Crystal, Symmetry, Functional, Result
orthorhombic Nb4Ti2SrB2As5, Ibam, ML-DFT (r2SCAN), plasma frequency ωp 2.5 eV
triclinic Cu4ScBa3Se7O19, P-1, ML-hybrid DFT (HSE06), estimated band gap Eg 2.5 eV